At the ML-DD-RSH-CAM level, oxygen-site nitrogen (N_O) in trigonal Ag2AlInO4 (P-3m1) (remark: further charges may be stable) shows a transition level above valence band (0/-1) of 1.47 eV.
According to ML-r2SCAN with HSE06 band edges, Mg on Al's site in Al4C3 (R-3m) (remark: further charges may be stable) has a transition level above valence band (0/-1) of 0.06 eV.
At the ML-r2SCAN with HSE06 band edges level, hydrogen at an interstitial site (H_i) in monoclinic CdHgMo2O8 (P21/c) (remark: further charges may be stable) shows a transition level above valence band (0/-1) of 3.70 eV.
At the ML-r2SCAN with HSE06 band edges level, Al on Ge's site in Ge5Si11 (P1) (remark: further charges may be stable) shows a transition level above valence band (0/-1) of 0.01 eV.
At the ML-DFT-HSE06 level, Al on Si's site in Ag2ZnSiTe4 (I-4) (remark: further charges may be stable) shows a transition level above valence band (0/-1) of 0.04 eV.
According to ML-DFT-HSE06, Sn vacancy in SnGe7Se8 (R3m) (remark: further charges may be stable) has a transition level above valence band (0/-1) of 0.00 eV.
According to ML-DFT-HSE06, arsenic-site oxygen (O_As) in tetragonal As8CaMg3Zn8 (P42/nmc) (remark: further charges may be stable) has a transition level above valence band (0/-1) of 0.73 eV.
At the ML-DD-RSH-CAM level, Er on Hf's site in HfSnO4 (Cmmm) (remark: further charges may be stable; 4f levels left out) shows a transition level above valence band (0/-1) of 1.50 eV.